ML-r²SCAN gives a-LaSi (atomic ratio La:Si = 49:51) (remark: a learned potential made the glass) a formation energy per atom of -0.65 eV atom⁻¹.
ML-r²SCAN+rVV10 gives a-Si–Y–Mg–Al–O–N (24.3 at.% Si, 9.2 at.% Y, 4 at.% Mg, 2.4 at.% Al, 40.3 at.% O and 19.8 at.% N) (remark: a learned potential made the glass) a formation energy per atom of -2.54 eV atom⁻¹.
ML-r²SCAN+rVV10 predicts that a-Zr14.7Hf10Ti8.7O66.7 (remark: a learned potential made the glass) has a formation energy per atom of -3.60 eV atom⁻¹.
ML-r²SCAN+rVV10 predicts that a-GeSiSe (atomic ratio Ge:Si:Se = 17:51:32) (remark: a learned potential made the glass) has a formation energy per atom of -0.06 eV atom⁻¹.
ML-r²SCAN+rVV10 gives amorphous Ni80Nb20 oxide (remark: a learned potential made the glass) a formation energy per atom of -1.93 eV atom⁻¹.
ML-r²SCAN+rVV10 gives a-GeTeSe (atomic ratio Ge:Te:Se = 16:29:55) (remark: a learned potential made the glass) a formation energy per atom of -0.04 eV atom⁻¹.
ML-r²SCAN+rVV10 predicts that a-Zr–P–B–O (28.1 at.% Zr, 3.3 at.% P, 1.7 at.% B and 66.9 at.% O) (remark: a learned potential made the glass) has a formation energy per atom of -3.49 eV atom⁻¹.
ML-r²SCAN+rVV10 gives a-SiB0.099 (2.429 g/cm3) (remark: a learned potential made the glass) a formation energy per atom of 0.30 eV atom⁻¹.